Learned estimates of DFT results

amorphous Sn68Mg21Zn11 oxide was studied in ML-r2SCAN+rVV10 (remark: a learned potential made the glass), where its formation energy equals -1.93 eV atom⁻¹.
Within ML-r2SCAN+rVV10 and HSE06, Sr(O2)Cl3 in P-1 is found to have an ε(0) of 7.4.
Within ML-DFT (r2SCAN), dilute-limit Ba incorporation in fcc scandium is found to have a heat of solution with respect to the pure elemental solute of 2.02 eV.
Within ML-HSE06 with spin–orbit coupling, the In0.4375Ga0.5625P–In0.25Ga0.75As heterointerface on GaAs(001) (remark: this method failed a lab check) is found to have a valence-band offset (In0.4375Ga0.5625P minus In0.25Ga0.75As) of -0.57 eV.
a film of Zn(0001) on rock salt-type BaO(001) was studied in ML-r2SCAN+rVV10 with HSE06 band edges, where its Schottky barrier height for electrons equals 1.25 eV.
Within ML-DFT (r2SCAN), ScZnIn2 in P4/mmm is found to have an elastic shear modulus of 48.6 GPa.
Sr4NbV2CoO12 in Cm (at 300 K) was studied in ML-DFT (r2SCAN), where its κ_lat without phonon-isotope scattering equals 3.19 W/(m·K).
rhodium in cobalt at 600 K was studied in ML-DFT (r2SCAN), where its Gibbs energy of GB segregation equals -0.23 eV.
Within ML-r2SCAN+rVV10, YMo6Te8 (10-10) in R-3 is found to have a vacuum work function of 4.97 eV.
In2WN4 in I-4 was studied in ML-DFT (r2SCAN), where its CBM effective mass equals 0.40 mₑ.
amorphous Zr49Ti28Hf16Mg7 oxide was studied in ML-r2SCAN with HSE06's shift (remark: a learned potential made the glass; this method failed a lab check), where its estimated Tauc gap equals 4.39 eV.
Within an ML model of a learned potential, glassy Si0.66Ti0.18Nb0.16OxNy (N/(N+O) = 0.15) is found to have a mass density of 2.94 g/cm³.
glassy Si0.85Zr0.15OxNy (N/(N+O) = 0.32) was studied in ML-DFT (r2SCAN) (remark: a learned potential made the glass), where its static relative permittivity equals 7.03.
Within ML-r2SCAN with HSE06's shift, glassy HfO2-Lu2O3-ZnO (18.3 mol% Lu2O3 and 7.1 mol% ZnO, balance HfO2) (remark: a learned potential made the glass; this method failed a lab check) is found to have an estimated Tauc gap of 5.36 eV.
Within ML-DFT (r2SCAN), amorphous Se45Mg37Ta18 oxide (remark: a learned potential made the glass) is found to have a formation energy of -2.32 eV atom⁻¹.
ScMnZnPd4Pt in Pnma was studied in ML-DFT (r2SCAN), where its formation energy equals -0.72 eV atom⁻¹.
Within ML-DD-RSH-CAM, the point defect H_i in strontium tin oxide in I4/mcm (remark: further charges may be stable) is found to have a (+1/0) level relative to the valence band maximum of 4.80 eV.
Ca2NbWN5 in Cmc2_1 was studied in ML-DFT (r2SCAN), where its electronic dielectric constant equals 6.91.
Within ML-DFT (r2SCAN), La3Ga3SeS2O6 in Pmn2_1 is found to have an estimated E_gap of 2.78 eV.
ZnCrCu2W2O12 in P1 was studied in ML-r2SCAN and HSE06, where its ε(0) equals 16.3.
KSbB2O6 in Cc was studied in ML-r2SCAN+rVV10, where its effective hole mass equals 4.6 mₑ.
The (0001) surface of La5CdNi2Sb5O18 in P-3m1 (from the bulk band edges) was studied in ML-DFT (r2SCAN), where its ionisation energy equals 4.80 eV.
Within ML-r2SCAN+rVV10, B8H24Cl4Se2Pb in Cmc2_1 is found to have a formation energy of -0.33 eV atom⁻¹.
Within ML-r2SCANh, Sn21Ru3Se32O16 in I-4m2 is found to have an ε(0) of 13.8.
Within ML-r2SCAN with HSE06 band edges, Zr3In on Ge(111) (remark: this method failed a lab check) is found to have a Schottky barrier height for electrons of 0.46 eV.
Within ML-hybrid DFT (HSE06), the point defect v_Te in Ca2TeF2 in C2/m (remark: further charges may be stable) is found to have a (+1/0) level relative to the valence band maximum of 2.13 eV.
The point defect Cr_In in indium monophosphide in F-43m (in the growth that favours it most) was studied in ML-r2SCAN+rVV10 with HSE06 band edges (remark: further charges may be stable), where its formation energy ΔE_f with the Fermi level at the center of the bandgap equals 1.60 eV.
glassy Si0.89La0.11OxNy (N/(N+O) = 0.07) was studied in ML-DFT (r2SCAN) (remark: a learned potential made the glass), where its formation energy equals -2.83 eV atom⁻¹.
Mn3In2Ga13Ni6 in P-3m1 was studied in ML-DFT (r2SCAN), where its estimated E_gap equals 0.00 eV.
Within ML-DFT (r2SCAN), TaW2N5 in P6/mmm is found to have a plasma frequency ω_p of 3.26 eV.
Within ML-DFT (r2SCAN), SrCu2MgSe4 in I-4 is found to have an estimated E_gap of 0.00 eV.
Bi5In3O12 in I212121 was studied in ML-DFT (r2SCAN), where its effective hole mass equals 5.1 mₑ.